crystal  symmetry  case  method  remark  result
RbNaAl2Te4  C2/c  Ho on Na's site, in the growth that favours it most  ML-r2SCAN+rVV10 with HSE06 band edges  further charges may be stable  ΔHf (EF = E_VBM + Eg/2) 1.3 eV
Ca2MgN2  I4/mmm  N vacancy, in the growth that favours it most  ML-r2SCAN with HSE06 band edges  further charges may be stable  ΔHf (EF = E_VBM + Eg/2) -0.2 eV
InGa2As3  Cc, no. 9  Cr-for-Ga substitution (Cr_{Ga})  an ML model of the study of a defect (r2SCAN+rVV10, against HSE06's band edges)  further charges may be stable  defect formation energy at mid-gap under the most favorable growth conditions 1.3 eV
In2AsP  P-4m2  interstitial F  an ML model of the study of a defect (r2SCAN+rVV10, against HSE06's band edges)  further charges may be stable  defect formation energy at mid-gap under the most favorable growth conditions 0.9 eV
NaAlSiO4  P43212  O vacancy, in the growth that favours it most  ML-r2SCAN+rVV10 with HSE06 band edges  further charges may be stable  ΔHf (EF = E_VBM + Eg/2) 1.4 eV
YCu2ScSe4  P3m1  interstitial H  an ML model of the study of a defect (r2SCAN, against HSE06's band edges)  further charges may be stable  defect formation energy at mid-gap under the most favorable growth conditions 1.7 eV
AgP15  P-1, no. 2  O-for-P substitution (O_{P}), in the growth that favours it most  ML-r2SCAN+rVV10 with HSE06 band edges  further charges may be stable  ΔHf (EF = E_VBM + Eg/2) 1.6 eV
Na4Li7Cu3SiTe9  C2221, no. 20  Y-for-Si substitution (Y_{Si})  an ML model of the study of a defect (r2SCAN+rVV10, against HSE06's band edges)  further charges may be stable  defect formation energy at mid-gap under the most favorable growth conditions 1.5 eV